Estimated by a model fitted to DFT

| Formula | Space group | Case | Theory | Remark | Result |
|---|---|---|---|---|---|
| corundum (alumina) | - | carbon interstitial complexed with gallium substituting for aluminum (C_i–Ga_Al) | ML-estimated HSE | - | pairing energy (Fermi energy at the valence band edge, energy cost of separating the pair) -0.02 eV |
| wurtzite ZnO | P63mc | As on Zn's site next to a vacancy of O | ML-HSE | - | pairing energy (neutral defects, energy cost of separating the pair) 0.7 eV |
| cubic gallium arsenide | - | chromium interstitial complexed with gallium on the arsenic site (Cr_i–Ga_As) | ML-predicted HSE | - | pairing energy (Fermi energy at the valence band edge, energy cost of separating the pair) 0.91 eV |
| monoclinic IGZO | P2/m, #10 | vacancy on the indium sublattice complexed with sodium substituting for indium (V_In–Na_In), ordered alloy phase | ML-predicted HSE | - | pairing energy (Na_In^{-} + V_In^{0} → (Na_In-V_In)^{-}, energy cost of separating the pair) 1.02 eV |
| β-Ga2O3 | C2/m | Li on Ga's site next to interstitial C | ML-predicted HSE | - | pairing energy (Fermi energy at the conduction band edge, energy cost of separating the pair) 0.85 eV |
| α-quartz silica | - | oxygen-vacancy-assisted migration of oxygen-site phosphorus, triply positive | surrogate HSE | - | migration barrier 3.56 eV |
| wurtzite aluminum nitride | - | vacancy on the aluminum sublattice complexed with a vacancy on the aluminum sublattice (V_Al–V_Al) | estimated HSE | - | pairing energy (neutral defects, energy cost of separating the pair) 0.84 eV |
| Cu2O | Pn-3m | Ga on Cu's site next to interstitial Cu | ML-HSE | shallow levels aren't counted | (+/0) donor level above the valence band 1.61 eV |
| baddeleyite-type hafnium oxide | - | copper interstitial complexed with the copper interstitial (Cu_i–Cu_i) | ML-HSE | shallow levels aren't counted | (4+/3+) transition level above the valence band 1.85 eV |
| periclase (magnesium oxide) | - | vanadium interstitial complexed with titanium substituting for magnesium | ML-predicted HSE | shallow levels aren't counted | (+/0) donor level above the valence band 5.52 eV |
| orthorhombic disilicon dinitride oxide | Cmc2_1, #36 | tungsten substituting for silicon complexed with nitrogen on the silicon site (W_Si–N_Si) | ML-predicted HSE | shallow levels aren't counted | (+/0) donor level above the valence band 2.94 eV |
| CuAu-I ordered InGaAs2 | P-4m2, #115 | tin substituting for gallium complexed with nitrogen substituting for arsenic (Sn_Ga–N_As), ordered alloy phase | ML-predicted HSE | - | pairing energy (neutral defects, energy cost of separating the pair) 0.14 eV |
| wurtzite gallium nitride | - | gallium-vacancy-assisted migration of gallium-site niobium, doubly negative | estimated r²SCAN | - | migration barrier 2.51 eV |
| 4H-silicon carbide | - | Mg_i migration, net charge 0 | estimated HSE | - | migration barrier 2.27 eV |
| hafnon (hafnium silicate) | - | copper interstitial complexed with copper substituting for hafnium (Cu_i–Cu_Hf) | estimated HSE | - | pairing energy (Cu_Hf^{0} + Cu_i^{2+} → (Cu_Hf-Cu_i)^{2+}, energy cost of separating the pair) 2 eV |
| zinc-blende boron arsenide | - | H_i migration, singly negative | ML-r²SCAN | - | migration barrier 1.26 eV |